Machine-learning estimates, not calculations

Pm-3m ScAl3 (110)/P42/mnm MnO2 (110) interface
functional: ML-estimated r2SCAN+rVV10
remark: this method failed a lab check: work of separation
separation work: 3.16 J/m2

Cu(001) on V-ended V3Si(001) (A15 structure)
functional: ML-estimated r2SCAN+rVV10
remark: this method has passed no lab check, and failed one on pairs that react
ideal work of separation (W_sep): 3.73 J/m2

I4/mcm Zr2Si (101)/P-3m1 ZrSe2 (0001) interface
functional: ML-estimated r2SCAN+rVV10
remark: this method failed a lab check: work of separation
separation work: 1.49 J/m2

Al3Sc (111) in contact with SrMoO4 (001)
functional: ML-estimated r2SCAN+rVV10
remark: this method failed a lab check: a work of adhesion's change between two substrates
ideal work of separation (W_sep): 0.9 J/m2

P213 PtAl (111)/Fm-3m Rb2Te (111) interface
functional: ML-estimated r2SCAN+rVV10
remark: this method failed a lab check: work of separation
separation work: 0.69 J/m2

P63/mmc Zr2InN (10-10)/R32 Ni3Se2 (11-20) interface
functional: ML-estimated r2SCAN+rVV10
separation work: 2.62 J/m2

Pnma SrZnO2 (001)/Cmcm BaPdS2 (010) interface
functional: ML-estimated r2SCAN+rVV10
separation work: 1.19 J/m2

Fm-3m HfN(100) on I-42m Cu2HgSiTe4(001)
functional: ML-estimated r2SCAN+rVV10
remark: this method failed a lab check: work of separation
separation work: 1.4 J/m2